Machine-learning estimates, not calculations

## Ru(10-10) (P6<sub>3</sub>/mmc) on a BaTe<sub>2</sub>(100) (I4/mcm) substrate
ML-estimated r2SCAN+rVV10 results
remark: this method failed a lab check: work of separation
work of separation: 2.2 J/m²

## BaAgP(0001) (P6<sub>3</sub>/mmc) on a KAuO<sub>2</sub>(001) (Pmmm) substrate
ML-estimated r2SCAN+rVV10 results
work of separation: 0.13 J/m²

## Th(100) (Fm-3m) on a ZrRu(100) (Pm-3m) substrate
ML-estimated r2SCAN+rVV10 results
work of separation: 4.47 J/m²

## AlInP<sub>2</sub>(100) (P-4m2) [zincblende (110)] on a HgF<sub>2</sub>(100) (Fm-3m) substrate
ML-estimated r2SCAN+rVV10 results
work of separation: 3.11 J/m²

## FeNi<sub>3</sub>(100) (Pm-3m) on an YSi<sub>2</sub>(101) (I4<sub>1</sub>/amd) substrate
ML-estimated r2SCAN+rVV10 results
work of separation: 4.1 J/m²

## Mg(10-11) (P6<sub>3</sub>/mmc) on a ZrOS(110) (P2<sub>1</sub>3) substrate
ML-estimated r2SCAN+rVV10 results
remark: this method failed a lab check: work of separation
work of separation: 1.14 J/m²

## Nb<sub>3</sub>Au(100) (Pm-3n) on a PtGe(001) (Pnma) substrate
ML-estimated r2SCAN+rVV10 results
work of separation: 3.69 J/m²

## Rb<sub>2</sub>S(110) (Fm-3m) on an YNiSb(110) (F-43m) substrate
ML-estimated r2SCAN+rVV10 results
work of separation: 0.97 J/m²

## RuB<sub>2</sub>(001) (Pmmn) on a NaBiO<sub>3</sub>(0001) (R-3) substrate
ML-estimated r2SCAN+rVV10 results
remark: this method failed a lab check: work of separation
work of separation: 2.55 J/m²

## AgGaSe<sub>2</sub>(110) (I-42d) on a TaBO<sub>4</sub>(110) (I4<sub>1</sub>/amd) substrate
ML-estimated r2SCAN+rVV10 results
work of separation: 0.5 J/m²

## PaAs<sub>2</sub>(001) (P4/nmm) on a Ca<sub>2</sub>ZnN<sub>2</sub>(001) (I4/mmm) substrate
ML-estimated r2SCAN+rVV10 results
remark: this method failed a lab check: work of separation
work of separation: 0.63 J/m²

## CuMnAs(100) (P4/nmm) on a Sr(10-10) (P6<sub>3</sub>/mmc) substrate
ML-estimated r2SCAN+rVV10 results
work of separation: 1.63 J/m²

## TeO<sub>2</sub>(110) (P4<sub>1</sub>2<sub>1</sub>2) on a ZnTe(110) (F-43m) substrate
ML-estimated r2SCAN+rVV10 results
work of separation: 0.39 J/m²

## WTe<sub>2</sub>(001) (Pmn2<sub>1</sub>) on a WB(112) (I4<sub>1</sub>/amd) substrate
ML-estimated r2SCAN+rVV10 results
work of separation: 0.97 J/m²

## Ge(110) (Fd-3m) on a La<sub>2</sub>Si<sub>2</sub>O<sub>7</sub>(011) (P2<sub>1</sub>/c) substrate
ML-estimated r2SCAN+rVV10 results
work of separation: 0.6 J/m²

## AlNbO<sub>4</sub>(001) (C2/m) on a Sr<sub>2</sub>TiO<sub>4</sub>(001) (I4/mmm) substrate
ML-estimated r2SCAN+rVV10 results
work of separation: 0.99 J/m²

## TiC(100) (Fm-3m) on a NdTe(100) (Fm-3m) substrate
ML-estimated r2SCAN+rVV10 results
work of separation: 1.4 J/m²

## LaPb<sub>3</sub>(110) (Pm-3m) on a LiPb(11-20) (R-3m) substrate
ML-estimated r2SCAN+rVV10 results
work of separation: 1.01 J/m²

## CoSi(110) (P2<sub>1</sub>3) on an AlSb(110) (F-43m) substrate
ML-estimated r2SCAN+rVV10 results
remark: this method failed a lab check: work of separation
work of separation: 1.62 J/m²

## Nb<sub>3</sub>S<sub>4</sub>(10-10) (P6<sub>3</sub>/m) on a Ta<sub>2</sub>N(0001) (P-31m) substrate
ML-estimated r2SCAN+rVV10 results
work of separation: 2.84 J/m²

## Ba(110) on top of CoSi(001) (FeSi type)
ML-estimated r2SCAN+rVV10 results
remark: this method has passed no lab check, and failed one on pairs that react
work of separation: 2.18 J/m²

## P63/mmc Ti3SiC2(0001) on P-6m2 InSe(0001)
ML-estimated r2SCAN+rVV10 results
remark: this method failed a lab check: work of separation
work of separation: 2.43 J/m²

## CoSi<sub>2</sub>(110) (Fm-3m) on a NaO(10-10) (P-62m) substrate
ML-estimated r2SCAN+rVV10 results
remark: this method failed a lab check: work of separation
work of separation: 2.55 J/m²

## NiGe(011) (Pnma) on a NiSb(0001) (P6<sub>3</sub>/mmc) substrate
ML-estimated r2SCAN+rVV10 results
work of separation: 2.91 J/m²